Estimated by a model fitted to DFT

compound  functional  remark  work of separation (WoS) [J m⁻²]
KPrS2 (10-14) [R-3m] on SrF2 (110) [Fm-3m]  ML-predicted r²SCAN+rVV10  -  0.71
P-3m1 Ba5Nb4O15(0001) on P3121 GeO2(10-10)  ML-predicted r²SCAN+rVV10  -  0.95
Zr9S2 (001) [I4_1/amd] on CdUO4 (010) [Cmmm]  ML-predicted r²SCAN+rVV10  this method failed a lab check: work of separation  3.41
CdSnAs2 (100) [I-42d] on Cu2ZnGeTe4 (001) [I-4]  ML-predicted r²SCAN+rVV10  -  0.73
Ti2AlN (0001) [P6_3/mmc] on LaCu2 (10-10) [P6/mmm]  ML-predicted r²SCAN+rVV10  -  3.75
P-3m1 Ti2O(10-10) on Cmcm ZrGe2(001)  ML-predicted r²SCAN+rVV10  -  3.69
BiTi8O7 (010) [Cmmm] on TaAs (001) [I4_1md]  ML-predicted r²SCAN+rVV10  -  2.88
SrPd5 (0001) [P6/mmm] on TaTe2 (20-1) [C2/m]  ML-predicted r²SCAN+rVV10  -  1.74